Surrogate-model predictions

At the estimated HSE06 hybrid DFT level, the (Li_{i}–Se_{Si}) defect complex in silicon (Si) shows a binding energy (> 0 is attractive) for Fermi level at the conduction band minimum of 0.54 eV. At the surrogate HSE06 hybrid DFT level, the (Ti_{Ga}–Mo_{Ga}) defect complex in β-gallium oxide shows a binding energy (> 0 is attractive) for Fermi level at the host's own trapped hole's level of -1 eV.